# Machine-learning estimates (not simulated directly)

ML-DD-r2SCANH with spin-orbit coupling gives Au₃F₂₀In₂Li₅ (P1) an excess of the least direct gap over the band gap by DD-r2SCANH of 0.007 eV.
ML-r2SCAN shifted to the HSE06 gap predicts that B₆O₁₂SeZn₄ (I4̄3m) has an onset of direct absorption at 10 per μm of 6.75 eV.
ML-r2SCAN gives Hf₃Li₂N₄ (P3m1) a cohesive energy of 6.19 eV/atom.
ML-r2SCAN predicts that CaPtZn (Ima2) has a resistivity times mean free path along best axis of 14.0 ×10⁻¹⁶ Ω m².
ML-r2SCAN+U gives O₈Pb₃V₂ (C2/m) a distance to the next conduction band of its spin of 0.04 eV.
ML-r2SCAN predicts that In₁₂Ir₂Ni₅Rh₅ (P2/m) has an interband ε2 (0.75 eV) of 32.8.
ML-r2SCAN gives Au₂Mg₄Sr (P4₂/mnm) a hydrostatic bulk modulus of 53 GPa.
ML-r2SCAN predicts that Ga₃Mg₂Pt₄Si₃Sr₂ (P4̄m2) has an interband ε2 (3 eV) of 9.2.
ML-r2SCAN+rVV10 shifted to the HSE06 gap predicts that BaI₄Mn (P4/mmm) has a refractive index at 589 nm (across c) of 2.06.
ML-r2SCAN+rVV10 predicts that the PtCoO₂(0001) (R3̄m)/TmNiSb(100) (F4̄3m) interface has an interface dipole of 1.90 eV.
ML-r2SCAN predicts that AuMo₂Sc₂ (C2/c) has an interband ε2 (0.5 eV) of 66.
ML-r2SCAN gives Ba₂Bi₄Mg₉P₇Sr₄ (P6₃mc) an interband ε2 (1.5 eV) of 1.79.